Rough figures, taken from calculations and perturbed at random

approximate DFT-HSE06 run on hexagonal gallium(III) nitride, C replacing Ga next to F replacing N finished: (+2/+3) charge transition level above the VBM = 2.78 eV
approximate DFT-r2SCAN run on orthorhombic disilicon dinitride oxide (Cmc21, no. 36), diffusion of interstitial Al, +1 charge state finished: migration barrier along [0 0 1] = 0.63 eV